Rough figures, taken from calculations and perturbed at random

HfO2 (Pca21), W diffusing interstitially, polar orthorhombic, 2+ charge state by approximate DFT-r2SCAN → migration barrier along [1 0 0] 2.22 eV